Machine-learning estimates, not calculations

ML-r2SCAN+rVV10 predicts that cubic HfRu(100) covered by β′-TaRu(110) has a work of separation of 5.47 J/m².

ML-r2SCAN+rVV10 gives rhombohedral Sb2TeSe2(0001) covered by silica(110) [I-42d] a work of separation of 0.48 J/m².